Approximate values from a learned model for materials that may not exist (not first-principles results)

1. Br$_5$CoRb$_3$ [#185]: ML-r2SCAN+U+rVV10 effective mass of holes 7.9 m_e
2. As$_3$Fe$_2$Ga$_6$Th$_2$Ti$_{24}$ [#82]: ML-r²SCAN bare plasma frequency ω$_{pl}$ 1.33 eV
3. Ir$_6$MnRh [#123]: ML-r²SCAN bare plasma frequency ω$_{pl}$ 5.73 eV
4. amorphous GaBO$_x$N$_y$ (Ga:B = 77:23, O:N = 40:60): ML-r2SCAN+rVV10 (remark: a learned potential made the glass) formation energy per atom -1.18 eV per atom
5. a-NYO$_4$ on GaN: ML-r2SCAN with hybrid band edges (remark: a learned potential made the glass; this method failed a lab check) electron tunneling barrier 1.77 eV
6. RbOH·H2O [Cmc21], Sr on Rb's site, in the growth that favours it most: ML-r2SCAN with HSE06 band edges (remark: further charges may be stable) formation energy (E$_F$ = E$_g$/2) 0.67 eV
7. GeSeTe [#83]: ML-r²SCAN ion-clamped dielectric constant (r²SCAN) 6.93
8. β-Sc$_x$In$_{1-x}$LuO$_3$ (x = 0.75)/β-AlGaO$_3$ heterostructure (substrate: β-Ga$_2$O$_3$(001)): an ML model of a dielectric-dependent hybrid+SOC (remark: this method failed a lab check) valence band offset (β-Sc$_{0.75}$In$_{0.25}$LuO$_3$ relative to β-AlGaO$_3$) 0.63 eV